Machine-learning estimates, not calculations

compound & method & ideal work of separation (W_sep) [J/m^2] \\
\hline
P-3m1 MgO2H2(0001) on R-3m RbYS2(11-20) & ML-estimated r²SCAN+rVV10 & 0.5 \\